ordered Zr₀.₇₅Ti₀.₂₅O₂ (I4̄2m), substitutional Nb impurity at the Ti site (Nb_Ti)
functional: ML-HSE06 hybrid DFT
remark: further charges may be stable
trap level Et − Ev (+/0): 4.1 eV